Machine-learning estimates, not calculations

beta-gallium sesquioxide, (V_O–C_i) defect complex; ML-estimated HSE (remark: shallow levels aren't counted); (+2/+1) level relative to the valence band maximum: 2.72 eV
wurtzite gallium mononitride, W dopant on a Ga site complexed with a vanadium interstitial; ML-HSE (remark: shallow levels aren't counted); (+6/+5) level relative to the valence band maximum: 0.3 eV
4H-carborundum, (Al_Si–Hf_C) defect complex; estimated HSE (remark: shallow levels aren't counted); (+1/0) level relative to the valence band maximum: 1.33 eV
diamond (carbon), (O_C–Zn_C) defect complex; surrogate HSE (remark: shallow levels aren't counted); (+1/0) level relative to the valence band maximum: 0.87 eV
hafnium(IV) oxide (space group Pca21, no. 29), (Ti_Hf–Li_i) defect complex; surrogate HSE (remark: shallow levels aren't counted); (-1/-3) level relative to the valence band maximum: 5.97 eV
bixbyite diindium trioxide (space group Ia-3, no. 206), (Fe_In–Zn_In) defect complex; ML-predicted HSE (remark: shallow levels aren't counted); acceptor ionization energy (0/-1): 1.21 eV
β-Si3N4 (space group P63/m), B on Si's site next to a vacancy of Si; ML-HSE (remark: shallow levels aren't counted); (-2/-3) level relative to the valence band maximum: 2.41 eV
HfSiO4 (space group I41/amd), Ag on Si's site next to interstitial N; estimated HSE (remark: shallow levels aren't counted); (+3/+2) level relative to the valence band maximum: 0.02 eV
ordered Hf0.5Zr0.5O2 (space group Pc, no. 7), (N_i–O_i) defect complex, ordered alloy structure; ML-estimated HSE (remark: shallow levels aren't counted); (+1/-1) level relative to the valence band maximum: 2.29 eV
zinc-blende InP (space group F-43m), Te on P's site next to interstitial Fe; ML-predicted HSE (remark: shallow levels aren't counted); (+2/+1) level relative to the valence band maximum: 0.58 eV
wurtzite AlN (space group P63mc), Cd on Al's site next to interstitial Li; ML-estimated HSE (remark: shallow levels aren't counted); (+1/0) level relative to the valence band maximum: 0.37 eV
diamond cubic elemental silicon, (Be_i–Mn_i) defect complex; estimated HSE (remark: shallow levels aren't counted); (+2/+1) level relative to the valence band maximum: 0.13 eV